# Predictions of a model fitted to DFT for real and hypothetical materials

CsKEu2Bi2 (P-1) / ML-HSE06 / predicted VBM–CBM gap 1.09 eV
AgBa2As (Fm-3m) / ML-HSE06 / predicted VBM–CBM gap 0.49 eV
Y2ZnO4 (Pnma) / ML-DD-r2SCANH / predicted VBM–CBM gap 6.10 eV
Pb7SiF32 (I-43m) / ML-HSE06 / predicted VBM–CBM gap 3.64 eV
LiCuMg2Te3 (P4332) / ML-HSE06 / predicted VBM–CBM gap 2.60 eV
Sr4As2O (I4/mmm) / ML-GW (G₀W₀@r2SCAN) / predicted VBM–CBM gap 2.30 eV
Y3LaB6O15 (I-4) / ML-HSE06 / predicted VBM–CBM gap 7.06 eV
CHN5O2 (P21) / ML-HSE06 / predicted VBM–CBM gap 4.46 eV
YScIn4O10 (Cmcm) / ML-HSE06 / predicted VBM–CBM gap 2.77 eV
Sc4Al2O9 (P1) / ML-DD-RSH-CAM with spin-orbit coupling / predicted VBM–CBM gap 7.54 eV
GdLiS2 (P3m1) / ML-HSE06 / predicted VBM–CBM gap 3.39 eV
Sn4Ca12H7F (P2) / ML-HSE06 / predicted VBM–CBM gap 0.90 eV
Sr3OTe2 (Pnma) / ML-GW (G₀W₀@r2SCAN) / predicted VBM–CBM gap 3.52 eV
Gd2OTe2 (P21/c) / ML-HSE06 / predicted VBM–CBM gap 2.03 eV
BiLi2AsS4 (P21) / ML-HSE06+D3 / predicted VBM–CBM gap 2.08 eV
AlBeAsTe (R3m) / ML-HSE06 / predicted VBM–CBM gap 2.32 eV
MgCa2P2 (P-3m1) / ML-evGW0 / predicted VBM–CBM gap 2.56 eV
Al3Sc5Zn4O16 (R3m) / ML-HSE06 / predicted VBM–CBM gap 4.83 eV
K2N4Se3 (Amm2) / ML-HSE06 / predicted VBM–CBM gap 1.57 eV
WGaInO6 (P-1) / ML-HSE06 / predicted VBM–CBM gap 4.08 eV
Ni6Ca2BaSe9 (P21/m) / ML-HSE06 / predicted VBM–CBM gap 0.83 eV
Co3Ga3Cr3Li2O22 (P1) / ML-HSE06 / predicted VBM–CBM gap 2.38 eV
NiNb2Ti2NdO10 (P-1) / ML-HSE06 (remark: 4f levels left out) / predicted VBM–CBM gap 1.19 eV
BiSbTeOs2S (P21/c) / ML-HSE06 / predicted VBM–CBM gap 0.92 eV
C5H3BrN2S (P21/c) / ML-G0W0 with spin-orbit coupling / predicted VBM–CBM gap 4.39 eV
NbTaSb4Cl2O10 (P-1) / ML-HSE06 / predicted VBM–CBM gap 2.94 eV
FeLi18P3NCl9 (Cm) / ML-HSE06 / predicted VBM–CBM gap 1.80 eV
CaTbTe2 (P63/mmc) / ML-HSE06 (remark: 4f levels left out) / predicted VBM–CBM gap 0.00 eV
Hg3Cr5Rb3Se10S2 (P-1) / ML-evGW0 / predicted VBM–CBM gap 1.74 eV
Ca10O25P6 (P63/mmc) / ML-HSE06 / predicted VBM–CBM gap 5.01 eV
Sn4Au2Pt (P-3) / ML-HSE06 / predicted VBM–CBM gap 0.00 eV
AuLa3Cs6F4 (C2/m) / ML-HSE06 / predicted VBM–CBM gap 0.00 eV